Machine-learning estimates, not calculations

When ScPd3(111) grown on rhodium(111) is calculated with ML-estimated r²SCAN+rVV10, the work of separation W_sep is 3.97 J/m^2.

We ran ML-estimated r²SCAN+rVV10 on P63/mmc Zr(10-10) on F-43m AlSb(110) (remark: this method failed a lab check: work of separation) and found that its work of separation W_sep is 2.41 J/m^2.